ML-r2SCAN with HSE06 band edges gives Zr incorporated on the Sc sublattice (ZrSc) in CsScMo2O8 (cesium scandium double molybdate) in P-3m1, trigonal (under the most favorable growth conditions for the defect) (remark: further charges may be stable) a formation energy with the Fermi level at midgap of -0.8 eV. ML-r2SCAN+rVV10 with HSE06 band edges predicts that Al on Ga's site in GaAl4Sb5 in Imm2 (in the growth that favours it most) (remark: further charges may be stable) has a formation energy with the Fermi level at midgap of 0.0 eV. an ML model of the study of a defect (r2SCAN+rVV10, against HSE06's band edges) gives N incorporated on the Sb sublattice (NSb) in CaSb4Te7 in P-3m1, trigonal (remark: further charges may be stable) an E_form (mid-gap Fermi level, growth conditions favoring the defect) of 2.7 eV. ML-r2SCAN with HSE06 band edges predicts that a Hf vacancy (VHf) in Ba2HfO4 in P21/c, monoclinic (under the most favorable growth conditions for the defect) (remark: further charges may be stable) has a formation energy with the Fermi level at midgap of 1.9 eV. ML-r2SCAN with HSE06 band edges gives a Se-on-O antisite defect (SeO) in La2Ti2O5Se2 in I4/mmm, tetragonal (under the most favorable growth conditions for the defect) (remark: further charges may be stable) a formation energy with the Fermi level at midgap of 1.5 eV. an ML model of the study of a defect (r2SCAN+rVV10, against HSE06's band edges) predicts that N on Te's site in ZnTe in P6422 (remark: further charges may be stable) has an E_form (mid-gap Fermi level, growth conditions favoring the defect) of 2.2 eV. ML-r2SCAN with HSE06 band edges predicts that a Sr vacancy (VSr) in CaSr2GaO4F in I4/mcm, tetragonal (under the most favorable growth conditions for the defect) (remark: further charges may be stable) has a formation energy with the Fermi level at midgap of 0.1 eV. ML-r2SCAN+rVV10 with HSE06 band edges predicts that an O vacancy (VO) in Sr4Sb2O in I4/mmm, tetragonal (under the most favorable growth conditions for the defect) (remark: further charges may be stable) has a formation energy with the Fermi level at midgap of -0.1 eV. ML-r2SCAN with HSE06 band edges gives S incorporated on the O sublattice (SO) in Sc2O3 (scandium sesquioxide) in C2/m, monoclinic (under the most favorable growth conditions for the defect) (remark: further charges may be stable) a formation energy with the Fermi level at midgap of 1.6 eV. ML-r2SCAN+rVV10 with HSE06 band edges gives Ga vacancy in Ba2GaAlSe5 in Cmc21 (in the growth that favours it most) (remark: further charges may be stable) a formation energy with the Fermi level at midgap of 1.1 eV. an ML model of the study of a defect (r2SCAN, against HSE06's band edges) gives an interstitial Br atom (Br_i) in Cu2CdSnSe3S in Cm, monoclinic (remark: further charges may be stable) an E_form (mid-gap Fermi level, growth conditions favoring the defect) of 2.8 eV. ML-r2SCAN with HSE06 band edges gives Dy incorporated on the La sublattice (DyLa) in La2O3 (lanthanum sesquioxide) in Ia-3, cubic (under the most favorable growth conditions for the defect) (remark: further charges may be stable) a formation energy with the Fermi level at midgap of 0.2 eV. ML-r2SCAN+rVV10 with HSE06 band edges predicts that Eu incorporated on the Mg sublattice (EuMg) in MgSnAsP in I212121, orthorhombic (under the most favorable growth conditions for the defect) (remark: further charges may be stable) has a formation energy with the Fermi level at midgap of 1.7 eV. ML-r2SCAN+rVV10 with HSE06 band edges predicts that a Na vacancy (VNa) in NaLi2LaAs2 in P-3m1, trigonal (under the most favorable growth conditions for the defect) (remark: further charges may be stable) has a formation energy with the Fermi level at midgap of 0.4 eV. ML-r2SCAN with HSE06 band edges gives a La vacancy (VLa) in LaTm2BSeSO4 in P-1, triclinic (under the most favorable growth conditions for the defect) (remark: further charges may be stable) a formation energy with the Fermi level at midgap of 1.8 eV. ML-r2SCAN+rVV10 with HSE06 band edges gives Cu incorporated on the Cd sublattice (CuCd) in BaCd4GeSe3S5 in P21/m, monoclinic (under the most favorable growth conditions for the defect) (remark: further charges may be stable) a formation energy with the Fermi level at midgap of 0.2 eV.